Approximate values from a learned model for possibly hypothetical materials (not calculations):

[ML-r2SCAN+rVV10 with HSE06 band edges] magnesium mercury sulfide (MgHg3S4) [P-43m, cubic], Li-on-Mg substitution (LiMg), in the growth limit that most favours this defect (remark: further charges may be stable): formation energy with the Fermi level at midgap = 0.36 eV
[ML-HSE] B1 F1 Mg2 O3 [Pnma, orthorhombic], Si-on-B substitution (SiB) (remark: further charges may be stable): acceptor level (0/−) above Ev = 4.13 eV
[ML-r²SCAN] Sr-Sc-Al compound SrSc8Al4 [I4/mmm, tetragonal], (101) slab: specific surface energy = 1.19 J/m²
[ML-HSE] BaBi2B4O10 [P21/c], Tl on Bi's site (remark: further charges may be stable): acceptor level (0/−) above Ev = 1.58 eV
[ML-r2SCAN+rVV10 with HSE06 band edges] KBr(100) (Fm-3m) on top of Mg2GeO4(110) (Fd-3m): valence band step from the substrate to the film = 0.58 eV
[ML-r2SCAN+U] AgBiCaF6 [P-31c]: electron band mass = 1.26 mₑ
[ML-r2SCAN+rVV10] bilayer chromium (remark: this method failed a lab check): reversible work of separation per unit interface area = 0.403 J/m²
[ML-r2SCAN with HSE06's shift] hafnium zinc phosphorus oxide glass (Hf0.73Zn0.16P0.11O1.895) (remark: a learned potential made the glass; this method failed a lab check): predicted optical band gap Eg from the Tauc plot = 5.45 eV
[ML-r2SCAN+rVV10] BL AgCSO3H3 (remark: this method failed a lab check): reversible work of separation per unit interface area = 0.326 J/m²
[ML-r2SCAN+rVV10 with HSE06 band edges] Fddd RuAl2(101) on I-42d ZnSnSb2(110): valence band step from the substrate to the film = 0.43 eV
[ML-r2SCAN+rVV10] C2/c NdNbO4(22-1) on F-43m CdS(110) (remark: this method failed a lab check): work of separation (WoS) = 0.81 J/m²
[ML-r²SCAN] SiAlON glass (33.8 at.% Si, 1 at.% Al, 57.4 at.% O and 7.8 at.% N) (remark: a learned potential made the glass): formation energy per atom = -2.64 eV atom⁻¹